Calculated results with some random noise added

Within approximate HSE06, a complex of interstitial H and a single Sn atom replacing Ga at nearest-neighbour separation in beta-Ga2O3 is found to have a +2/0 level relative to the VBM of 3.88 eV.

Migration of interstitial carbon in Ag (Fm-3m) (fcc) was studied in approximate r2SCAN, where its rate-limiting migration barrier (in all three dimensions) equals 0.82 eV.

The nearest-neighbour configuration of the Ti-on-Al substitution and Si on the Al sublattice in α-Al2O3 was studied in approximate HSE06, where its (-3/-4) level measured from the valence band maximum equals 8.12 eV.

Within approximate HSE06, B on Si's site next to interstitial H in SiGe, ordered as zinc blende (the real alloy is random) (remark: B_Si–H_i(0) can rearrange into a lower defect; B_Si–H_i(-2) can rearrange into a lower defect; at or just beyond a band edge in HSE06) is found to have a transition level for 0/-2 relative to the VBM of 1.13 eV.

Within approximate HSE06, a complex of an indium atom occupying a gallium site and a nitrogen atom at an interstitial site in wurtzite GaN (P63mc) is found to have a binding energy of the 0 complex of -0.65 eV.

Within approximate HSE06, interstitial nitrogen in 2H-AlN is found to have a charge transition level (0/-1) below the conduction band minimum of 3.1 eV.

Si at a Hf site next to a Ta atom occupying a Hf site in Hf0.5Zr0.5O2 in hafnia's polar orthorhombic form, with Hf and Zr in alternate (001) planes was studied in approximate HSE06, where its binding energy in the neutral charge state equals 0.43 eV.

Within approximate HSE06, the In_Ga-O_As pair in zinc-blende GaAs is found to have an energy lowering upon pairing, In_Ga(0) + O_As(+1) → In_Ga–O_As(+1) of -0.32 eV.

Within approximate HSE06, Ge on Si's site next to Si on N's site in β-Si3N4 (P63/m) (remark: Ge_Si–Si_N(+1) can rearrange into a lower defect; the host may rearrange around Ge_Si–Si_N(+1); Ge_Si–Si_N can rearrange into a lower defect) is found to have a E(+1/-1) − E_VBM of 2.75 eV.

The first-neighbour pair formed by Ge at a site normally held by La and the F-on-O substitution in hexagonal La2O3 was studied in approximate HSE06, where its stabilization energy of the pair in F_O(+1) + Ge_La(+1) → F_O–Ge_La(+2) equals 0.43 eV.

Within approximate HSE06, Sn occupying one Hf site with an empty Hf lattice site as its nearest neighbour in monoclinic HfO2 (remark: some electrons of Sn_Hf–v_Hf(-6) may be the host's own; Sn_Hf–v_Hf(-6) may not be converged; Sn_Hf–v_Hf can rearrange into a lower defect; the host may rearrange around Sn_Hf–v_Hf(-6); v_Hf(-4) may not be converged) is found to have a fixed-charge binding energy (q = -6) of -1.06 eV.

Si replacing a Hf atom next to substitutional Y on the Hf sublattice in hafnon, HfSiO4 was studied in approximate HSE06 (remark: the host may rearrange around Si_Hf–Y_Hf(+1)), where its transition level above valence band (+1/0) equals 0.63 eV.